Learned estimates of DFT results for known or invented materials.

an ML model of a learned potential run on amorphous Si26S51As23 finished: mass density (ρ) = 2.21 g cm⁻³